Machine-learning estimates, not calculations

[ML-predicted r2SCAN] 4H-SiC, Cl_C + V_C complex in charge state 0: migration barrier = 3.47 eV
[surrogate HSE06] α-Al2O3, Mg on Al's site next to Sr on Al's site: binding energy when E_F lies at mid-gap = -0.44 eV
[ML-HSE06] rutile SnO2 (P42/mnm), complex of antimony substituting for tin and tellurium on the oxygen site (remark: shallow levels aren't counted): energy of the +7/+5 transition above the valence band top = 0.26 eV
[surrogate HSE06] cubic BAs (F-43m), F_As-Mn_B complex: neutral complex dissociation energy = 1.53 eV
[ML-predicted HSE06] α-quartz SiO2, single O vacancy and the Si-on-O substitution on neighbouring sites: binding energy for Si_O(-1) + v_O(0) → Si_O–v_O(-1) = 1.37 eV
[ML-HSE06] rhombohedral LaAlO3, complex of As on the O sublattice and substitutional Na on the Al site at nearest-neighbour separation (remark: shallow levels aren't counted): ε(+3/+1) − E_V = 1.78 eV
[surrogate HSE06] cubic BN, Sr atom occupying a B site paired with Sr replacing a B atom (remark: shallow levels aren't counted): E(+2/+1) − E_VBM = 0.74 eV
[estimated r2SCAN] fluorite CaF2, As_Ca with a neighbouring V_Ca with charge -1: migration barrier = 1.9 eV
[surrogate HSE06] C (Fd-3m), 1NN complex of the Sb-on-C substitution with an interstitial Cl atom (remark: shallow levels aren't counted): +2/+1 thermodynamic level (from VBM) = 1.74 eV
[surrogate r2SCAN] Y3Al5O12 (Ia-3d), C_int with charge +4, garnet: migration energy = 1.42 eV
[surrogate HSE06] HfO2 (Pca21), one Lu atom in place of a host Hf atom in the first coordination shell of one Lu atom in place of a host Hf atom: binding energy, neutral complex from neutral partners = 0.73 eV
[ML-predicted HSE06] β-Si3N4, I on N's site next to S on N's site: binding energy (positive if they attract) (between neutral defects) = 0.54 eV